Machine-learning estimates, not calculations

Q: What does estimated r2SCAN+rVV10 give for Fm-3m La(100) on I-42d CuAlS2(101) (remark: this method failed a lab check: work of separation)?
A: The work of separation is 1.78 J/m².

Q: What does estimated r2SCAN+rVV10 give for Fd-3m HfMo2(111)/R-3m Al4C3(0001) (remark: this method failed a lab check: work of separation)?
A: The work of separation is 2.41 J/m².

Task: estimate the estimated r2SCAN+rVV10 result for Pm-3m LaSn3(111)/R-3m KErS2(0001) (remark: this method failed a lab check: work of separation).
Answer: work of separation 0.28 J/m²

Q: What does estimated r2SCAN+rVV10 give for P6/mmm LaCu2(10-10)/Fd-3m SrPd2(110)?
A: The work of separation is 2.8 J/m².

Task: estimate the estimated r2SCAN+rVV10 result for Pm-3m YbHg(110)/R-3c GaF3(01-12) (remark: this method failed a lab check: work of separation).
Answer: work of separation 1.83 J/m²

Task: estimate the estimated r2SCAN+rVV10 result for P6/mmm SrAg5(10-10) on P42/mnm SnO2(101) (remark: this method failed a lab check: work of separation).
Answer: work of separation 2.43 J/m²

Q: What does estimated r2SCAN+rVV10 give for Fd-3m HfMo2(100) on P4/nmm NdSF(001) (remark: this method failed a lab check: work of separation)?
A: The work of separation is 2.38 J/m².

Task: estimate the estimated r2SCAN+rVV10 result for R-3m Al4C3(0001)/R-3m CdCl2(0001).
Answer: work of separation 0.27 J/m²

Task: estimate the estimated r2SCAN+rVV10 result for P63/mmc MoTe2(0001)/P-31m InSiTe3(0001).
Answer: work of separation 0.31 J/m²

Q: What does estimated r2SCAN+rVV10 give for P63/mmc Tc(0001)/P63/mmc MoSe2(0001) (remark: this method failed a lab check: work of separation)?
A: The work of separation is 1.41 J/m².

Q: What does estimated r2SCAN+rVV10 give for P6/mmm VB2(10-11)/P6422 TaSi2(10-11)?
A: The work of separation is 3.01 J/m².

Task: estimate the estimated r2SCAN+rVV10 result for F-43m BAs(111)B on P63/mmc InGaO3(0001).
Answer: work of separation 3.14 J/m²

Task: estimate the estimated r2SCAN+rVV10 result for Fm-3m ScSe(100)/I4/mmm Sr2TiO4(001) (remark: this method failed a lab check: work of separation).
Answer: work of separation 1.66 J/m²

Q: What does estimated r2SCAN+rVV10 give for P63/mmc CuS(0001)/P63/mmc LaSeF(0001) (remark: this method failed a lab check: work of separation)?
A: The work of separation is 0.88 J/m².

Q: What does estimated r2SCAN+rVV10 give for I-42m V3S(101)/P63/mmc Be(0001)?
A: The work of separation is 3.09 J/m².

Task: estimate the estimated r2SCAN+rVV10 result for Be(0001) on top of Ta-terminated TaN(10−11) (tungsten carbide structure) (remark: this method has passed no lab check, and failed one on pairs that react).
Answer: work of separation 4 J/m²

Q: What does estimated r2SCAN+rVV10 give for I4/mmm MoSi2(001)/Cmce Ga(100)?
A: The work of separation is 1.79 J/m².

Q: What does estimated r2SCAN+rVV10 give for Fm-3m Au(111)/Pm-3m FeNi3(111)?
A: The work of separation is 3.12 J/m².

Task: estimate the estimated r2SCAN+rVV10 result for TiN(001) on top of Sc-terminated ScB2(11−21) (aluminium diboride type) (remark: this method has passed no lab check, and failed one on pairs that react).
Answer: work of separation 1.35 J/m²

Task: estimate the estimated r2SCAN+rVV10 result for Im-3m Cr(111)/P63/mmc Ru(10-10).
Answer: work of separation 4.71 J/m²

Task: estimate the estimated r2SCAN+rVV10 result for Pnma SrNbO3(010)/Pmmn Cu3Sn(001).
Answer: work of separation 1.36 J/m²

Task: estimate the estimated r2SCAN+rVV10 result for Pm-3m ScPd3(111) on F-43m SiGe(110) (remark: this method failed a lab check: work of separation).
Answer: work of separation 2.9 J/m²

Q: What does estimated r2SCAN+rVV10 give for I-42d SiO2(001)/P3121 GaAsO4(01-12)?
A: The work of separation is 2.21 J/m².

Task: estimate the estimated r2SCAN+rVV10 result for P63/mmc Os(0001) on Pm-3m Ni3Ge(110).
Answer: work of separation 4.85 J/m²

Task: estimate the estimated r2SCAN+rVV10 result for Fd-3m YIr2(110)/Pm-3m Ba3SnO(110).
Answer: work of separation 1.96 J/m²

Task: estimate the estimated r2SCAN+rVV10 result for Pm-3m SrTl(100)/Pmmn Ag3Sn(100).
Answer: work of separation 1.59 J/m²

Q: What does estimated r2SCAN+rVV10 give for Pm-3m NdCd(110)/I41md NbP(103)?
A: The work of separation is 2.33 J/m².

Q: What does estimated r2SCAN+rVV10 give for Fm-3m K2SnCl6(100)/I-42m Ag2BaGeS4(001)?
A: The work of separation is 0.34 J/m².

Task: estimate the estimated r2SCAN+rVV10 result for Pbcn Mo2C(010)/P63/mmc PtSb(10-10).
Answer: work of separation 2.34 J/m²

Q: What does estimated r2SCAN+rVV10 give for I-42d AgGaTe2(110)/I41/a CaWO4(101)?
A: The work of separation is 0.38 J/m².

Q: What does estimated r2SCAN+rVV10 give for P4/nmm HfSiS(001)/Pm-3m TaIr3(100)?
A: The work of separation is 2.3 J/m².

Task: estimate the estimated r2SCAN+rVV10 result for Pm-3m KTaO3(100)/P-4m2 Ga2AsP(001) [zincblende (100)].
Answer: work of separation 0.97 J/m²